Estimates for ideal, clean interfaces

Calculations on the Sn(100)/NbB(001) interface with estimated r2SCAN+rVV10 yield a work of separation of 2.46 J/m².
With estimated r2SCAN+rVV10, we obtain for I4/mcm W5Si3(101) on P6/mmm YSi2(10-11) a work of separation of 2.9 J/m².
Calculations on the NaInS2(10-14)/Rb2S3(110) interface with estimated r2SCAN+rVV10 yield a work of separation of 0.33 J/m².
Calculations on the V3Ge(100)/Ca3PN(100) interface with estimated r2SCAN+rVV10 (remark: this method failed a lab check: work of separation) yield a work of separation of 2.11 J/m².
With estimated r2SCAN+rVV10, we obtain for the TaNi3(010)/TiGe2(010) interface a work of separation of 3.87 J/m².
With estimated r2SCAN+rVV10, we obtain for the Ti2O3(0001)/LaMg3(111) interface a work of separation of 1.95 J/m².
Calculations on the TmTl(100)/Y2BiO2(103) interface with estimated r2SCAN+rVV10 yield a work of separation of 2.01 J/m².
With estimated r2SCAN+rVV10, we obtain for the Nb5Se4(110)/Pt5Se4(001) interface a work of separation of 1.08 J/m².